Machine-learning estimates, not calculations

aluminum nitride AlN, Y(Al)–Cr(i) pair by estimated HSE06 -> E_bind ((Y(Al)–Cr(i))^{0} from Y(Al)^{0} + Cr(i)^{0}, positive = bound) 0.49 eV
o-HfO2 (space group Pca21, #29), Ni(Hf)–Sr(Hf) pair by surrogate HSE06 -> E_bind (neutral pair from neutral constituents, positive = bound) 1.33 eV
C (space group Fd-3m), B on C's site next to Bi on C's site by ML-HSE06 -> E_bind ((B(C)–Bi(C))^{0} from B(C)^{-} + Bi(C)^{+}, positive = bound) 1.38 eV
InGaZnO4 (space group P2/m), S on O's site next to Si on Ga's site, an ordered alloy by ML-estimated HSE06 -> E_bind ((S(O)–Si(Ga))^{3+} from S(O)^{2+} + Si(Ga)^{+}, positive = bound) -0.95 eV
zinc-blende GaAs (space group F-43m), As on Ga's site next to Fe on Ga's site by surrogate HSE06 -> E_bind ((As(Ga)–Fe(Ga))^{-} from As(Ga)^{0} + Fe(Ga)^{-}, positive = bound) 0.12 eV
ordered Hf0.5Zr0.5O2 (space group Pc, #7), Cu(Zr)–W(Zr) pair, an ordered alloy by estimated HSE06 -> E_bind ((Cu(Zr)–W(Zr))^{-} from Cu(Zr)^{3-} + W(Zr)^{2+}, positive = bound) 1.4 eV
tetragonal SrTiO3, Fe(Ti)–Cr(i) pair by ML-predicted HSE06 -> E_bind (Fermi level at the conduction band minimum, positive = bound) 0.31 eV
zinc-blende ZnS (space group F-43m, #216), Be(Zn)–Si(Zn) pair by estimated HSE06 -> E_bind ((Be(Zn)–Si(Zn))^{0} from Be(Zn)^{0} + Si(Zn)^{0}, positive = bound) 0.27 eV
cubic Sc2O3 (space group Ia-3, #206), Mo(Sc)–Mn(i) pair by ML-HSE06 -> E_bind ((Mo(Sc)–Mn(i))^{+} from Mo(Sc)^{+} + Mn(i)^{0}, positive = bound) 0.72 eV
cadmium telluride CdTe, Li(Cd)–W(Cd) pair by ML-HSE06 -> E_bind ((Li(Cd)–W(Cd))^{-} from Li(Cd)^{-} + W(Cd)^{0}, positive = bound) 0.02 eV
Si2N2O (space group Cmc21, #36), W(Si)–F(i) pair by ML-predicted HSE06 -> E_bind ((W(Si)–F(i))^{3-} from W(Si)^{2-} + F(i)^{-}, positive = bound) 0.17 eV
monoclinic ZrO2 (space group P21/c, #14), Cu(Zr)–N(O) pair by estimated HSE06 -> E_bind (Fermi level in the middle of the gap, positive = bound) 0.19 eV